Machine-learning estimates for real and hypothetical materials (not calculations):

ML-r²SCAN+rVV10 gives the interface between Ir(111) and tugarinovite-structured MoO₂(−101) a spacing of 1.83 Å.